Machine-learning estimates, not calculations

## h-boron nitride, Al_B-Liᵢ pair
ML-estimated HSE06 results
remark: shallow levels aren't counted
(+1/-1) thermodynamic transition level below the conduction band edge: 1.8 eV

## hafnon (hafnium orthosilicate), Se_O-Zr_Si pair
ML-predicted HSE06 results
remark: shallow levels aren't counted
(+4/+2) thermodynamic transition level below the conduction band edge: 6.55 eV

## 2H-tungsten diselenide (P6₃/mmc, #194), Na_W-Ta_W pair
ML-estimated HSE06 results
remark: shallow levels aren't counted
(+1/0) thermodynamic transition level below the conduction band edge: 1.38 eV

## monoclinic hafnium dioxide (P2₁/c, #14), Si_Hf-Cᵢ pair
estimated HSE06 results
remark: shallow levels aren't counted
(+1/0) thermodynamic transition level below the conduction band edge: 2.4 eV

## 4H-silicon carbide, As_Si-Pt_Si pair
ML-estimated HSE06 results
remark: shallow levels aren't counted
(0/-1) thermodynamic transition level below the conduction band edge: 1 eV

## tetragonal rutile stannic oxide, Be_Sn-In_Sn pair
ML-estimated HSE06 results
remark: shallow levels aren't counted
(0/-1) thermodynamic transition level below the conduction band edge: 1.84 eV

## alpha-aluminium oxide (R3̄c, #167), Mnᵢ-Niᵢ pair
ML-estimated HSE06 results
remark: shallow levels aren't counted
(+4/+3) thermodynamic transition level below the conduction band edge: 6.03 eV

## rhombohedral lanthanum aluminum oxide, C_Al-Re_La pair
ML-estimated HSE06 results
remark: shallow levels aren't counted
(+5/+4) thermodynamic transition level below the conduction band edge: 4.09 eV

## monoclinic zirconium oxide, Al_Zr-V_Zr pair
ML-estimated HSE06 results
remark: shallow levels aren't counted
(0/-1) thermodynamic transition level below the conduction band edge: 4 eV

## monoclinic ordered Hf₀.₅Zr₀.₅O₂ (Pc, #7), Fe_Zr-Coᵢ pair, ordered alloy
surrogate HSE06 results
remark: shallow levels aren't counted
(+4/+3) thermodynamic transition level below the conduction band edge: 5.32 eV

## fluorite calcium fluoride, Ga_Ca-Sc_Ca pair
surrogate HSE06 results
remark: shallow levels aren't counted
(-1/-2) thermodynamic transition level below the conduction band edge: 0.72 eV

## diamond cubic silicon, Nb_Si-P_Si pair
estimated HSE06 results
remark: shallow levels aren't counted
(+2/+1) thermodynamic transition level below the conduction band edge: 0.79 eV